1. cubic Cl1 Fr1 (321) surface (space group Pm-3m), from the bulk band edges: ML-HSE06 ionization potential 6.38 eV
2. monoclinic Ge1 O8 S2 Zr1 (001) surface (space group P21/c), from the bulk band edges: ML-HSE06 ionization potential 8.03 eV
3. hexagonal Mg1 S1 (11-20) surface (space group P63mc), from the bulk band edges: ML-r²SCAN ionization potential 6.82 eV
4. triclinic Mo15 O48 Po1 Y16 (011) surface (space group P-1), from the bulk band edges: ML-r2SCAN+U ionization potential 4.08 eV
5. Tl4TeSe5 (space group P-1), (01-2) surface, from the bulk band edges: ML-r2SCAN+rVV10 ionization potential 4.83 eV
6. rhombohedral N2 Sr1 Ti1 (0001) surface (space group R-3m), from the bulk band edges: ML-r²SCAN ionization potential 1.88 eV
7. triclinic Ni3 O24 P6 Sc4 (001) surface (space group P-1), from the bulk band edges: ML-HSE06 ionization potential 8.53 eV
8. rhombohedral Ba1 Ca2 O8 V2 (0001) surface (space group R-3m), from the bulk band edges: ML-HSE06 ionization potential 5.84 eV
9. trigonal Ag2 S2 Sr1 (0001) surface (space group P-3m1), from the bulk band edges: ML-r²SCAN ionization potential 5.13 eV
10. monoclinic Ag2 Al1 In1 O4 (011) surface (space group Pc), from the bulk band edges: ML-HSE06 ionization potential 6.78 eV
11. triclinic Gd3 Nb1 O7 (01-3) surface (space group P-1), from the bulk band edges: ML-r²SCAN ionization potential 6.39 eV
12. monoclinic N3 Sr2 Ta1 (001) surface (space group C2/c), from the bulk band edges: ML-HSE06 ionization potential 4.88 eV
13. monoclinic Bi1 O3 Sc1 (110) surface (space group Cm), from the bulk band edges: ML-HSE06 ionization potential 5.96 eV
14. monoclinic Ce1 Na3 S6 Y2 (201) surface (space group C2/m), from the bulk band edges: ML-r²SCAN ionization potential 3.33 eV
15. orthorhombic F1 Nb1 O7 V2 (100) surface (space group Cmmm), from the bulk band edges: ML-HSE06 ionization potential 8.67 eV
16. Hg4BeSe5 (space group Pm), (120) surface, from the bulk band edges: ML-HSE06 ionization potential 5.70 eV
17. CsTlSe2 (space group C2/c), (10-1) surface, from the bulk band edges: ML-HSE06 ionization potential 5.25 eV
18. hexagonal O2 Zr1 (0001) surface (space group P63/mmc), from the bulk band edges: ML-HSE06 ionization potential 8.60 eV
19. rhombohedral Al5 P3 Te3 (0001) surface (space group R32), from the bulk band edges: ML-HSE06 ionization potential 5.18 eV
20. orthorhombic Hg2 S2 Sr1 Te1 (010) surface (space group Cmc21), from the bulk band edges: ML-HSE06 ionization potential 5.87 eV
21. monoclinic Ba1 Eu2 F8 (201) surface (space group C2/m), from the bulk band edges: ML-r²SCAN ionization potential 7.56 eV
22. ScPdSb (space group F-43m), (110) surface, from the bulk band edges: ML-HSE06 ionization potential 3.97 eV
23. Rb2Sn3GeTe5 (space group P21/c), (10-2) surface, from the bulk band edges: ML-r2SCAN+rVV10 ionization potential 4.04 eV
24. rhombohedral N2 Sr1 Zr1 (21-34) surface (space group R-3m), from the bulk band edges: ML-r²SCAN ionization potential 2.66 eV
25. orthorhombic C1 S5 Sr1 Zr3 (110) surface (space group Cmc21), from the bulk band edges: ML-r²SCAN ionization potential 5.45 eV
26. monoclinic N2 Tb4 Te3 (001) surface (space group C2/m), from the bulk band edges: ML-r²SCAN (remark: 4f levels left out) ionization potential 5.25 eV
27. tetragonal ordered GaSb0.5P0.5 (101) surface (space group I-42d), from the bulk band edges: ML-HSE06 ionization potential 4.86 eV
28. monoclinic S3 Sc2 (11-2) surface (space group C2/m), from the bulk band edges: ML-HSE06 ionization potential 6.15 eV
29. triclinic C3 N1 Sc5 (001) surface (space group P1), from the bulk band edges: ML-HSE06 ionization potential 2.84 eV
30. NaHgNbO4 (space group Cmcm), (100) surface, from the bulk band edges: ML-r²SCAN ionization potential 6.43 eV
31. C5H10CuO6 (space group P21/c), (010) surface, from the bulk band edges: ML-r²SCAN ionization potential 5.54 eV
32. CeZr3O8 (space group P-1), (010) surface, from the bulk band edges: ML-r²SCAN ionization potential 7.02 eV